Calculated results with some random noise added

We ran approximate HSE06 on Zr on the Hf sublattice with the Sr-on-Hf substitution as its nearest neighbour in polar orthorhombic HfO2 and found that its ε(0/-2) above the valence band maximum is 1.03 eV.
When the C_O-H_i complex in α-Al2O3 is calculated with approximate HSE06 (remark: C_O–H_i(+7) may not be converged; C_O–H_i(+5) may not be converged; the host may rearrange around C_O–H_i(+5)), the ε(+7/+5) referenced to the valence band edge is 0.74 eV.